Surrogate-model predictions

HfZrO4 [Pc], nearest-neighbour configuration of an extra Be atom between lattice sites and one Se atom in place of a host O atom, an ordered alloy; ML-HSE06 (remark: shallow levels aren't counted); +2/0 charge-state transition energy above the VBM 4.27 eV
polar orthorhombic HfO2, La replacing a Hf atom beside In at a Hf site; ML-predicted HSE06 (remark: shallow levels aren't counted); energy of the 0/-2 transition above the valence band top 1.19 eV
4H-SiC, C-site P paired with interstitial vanadium; ML-predicted HSE06 hybrid DFT (remark: shallow levels aren't counted); (+/2+) CTL above the VBM 1.85 eV